Estimated by a model fitted to DFT

Formula; Theory; Remark; Work of separation [J/m²]
P-43m Cu3VSe4(100) on Fd-3m Si(100); ML-estimated r²SCAN+rVV10; -; 0.94
I4/m Ti5Te4(110) on Cmcm CaAg(001); ML-estimated r²SCAN+rVV10; -; 1.05
LuMg(111)/PtSn₂(110) interface; ML-estimated r²SCAN+rVV10; -; 2.46
I4/mcm Ta2Ni(110) on P63/mmc BN(0001); ML-estimated r²SCAN+rVV10; this method failed a lab check: work of separation; 1.22
FeAl₆(001)/CeO₂(111) interface; ML-estimated r²SCAN+rVV10; this method failed a lab check: work of separation; 2.3
HfB₁₂(110)/Ta₆S(100) interface; ML-estimated r²SCAN+rVV10; -; 4.47
K₂S(110)/TiO₂(112) (I4₁/amd) interface; ML-estimated r²SCAN+rVV10; -; 0.46
Pm-3m VTc(111) on Fdd2 Ag2O3(110); ML-estimated r²SCAN+rVV10; this method failed a lab check: work of separation; 7.67
NbP(001)/CrB(010) interface; ML-estimated r²SCAN+rVV10; -; 4.72
Pm-3m LuMg(100) on Pnma NiSi(001); ML-estimated r²SCAN+rVV10; -; 3.74
Pnma Pd3B(110) on C2/c CaGa4O7(20-1); ML-estimated r²SCAN+rVV10; this method failed a lab check: work of separation; 1.29
SrZnO₂(001)/Sm₂O₂Te(101) interface; ML-estimated r²SCAN+rVV10; -; 1.23
HfSi(210)/Y₂Ti₂O₇(100) interface; ML-estimated r²SCAN+rVV10; this method failed a lab check: work of separation; 1.18
RuO₂(100)/TmIn₃(110) interface; ML-estimated r²SCAN+rVV10; -; 3.23
Ir₃Ge₇(110)/BaNiO₃(10-10) interface; ML-estimated r²SCAN+rVV10; this method failed a lab check: work of separation; 0.82
Zn₃P₂(001)/Cu₃TaSe₄(100) interface; ML-estimated r²SCAN+rVV10; -; 0.78
TaSb₂(10-1)/hexagonal MoTe₂(0001) interface; ML-estimated r²SCAN+rVV10; this method failed a lab check: work of separation; 0.33
IrF₃(10-14)/Lu₂O₃(110) interface; ML-estimated r²SCAN+rVV10; -; 2.77
Ag(110)/InBi(102) interface; ML-estimated r²SCAN+rVV10; -; 1.3
SiO₂(001) (I-42d)/ScNbO₄(010) interface; ML-estimated r²SCAN+rVV10; -; 2.38
Sc₂Se₃(001)/AlGaAs₂(100) [zincblende (110)] interface; ML-estimated r²SCAN+rVV10; -; 1.22
NdS(100)/TaNi₂(001) interface; ML-estimated r²SCAN+rVV10; -; 2.12
P4/mmm CoPt(001) on Cmcm NiB(111); ML-estimated r²SCAN+rVV10; -; 4.54
MoC(10-10)/Nb(110) interface; ML-estimated r²SCAN+rVV10; -; 6.46
PdAs₂(100)/ThRh₃(110) interface; ML-estimated r²SCAN+rVV10; -; 3.31
interface between CoAl(110) and PbF₂(110); ML-estimated r²SCAN+rVV10; this method failed a lab check: a work of adhesion's change between two substrates; 0.88
P63/mmc Ta2AlC(0001) on P63/mmc Tm(0001); ML-estimated r²SCAN+rVV10; -; 3.8
ZrRh₃(100)/CdF₂(110) interface; ML-estimated r²SCAN+rVV10; this method failed a lab check: work of separation; 2.15
TiAl(110)/PtCoO₂(0001) interface; ML-estimated r²SCAN+rVV10; -; 6.59
P4/mmm MnIr(112) on P-421c Pd4Se(100); ML-estimated r²SCAN+rVV10; -; 3.97
Ti(0001)/Sc₅Ge₃(10-10) interface; ML-estimated r²SCAN+rVV10; -; 3.56
NaBr(110)/GaAs(100) interface; ML-estimated r²SCAN+rVV10; -; 0.42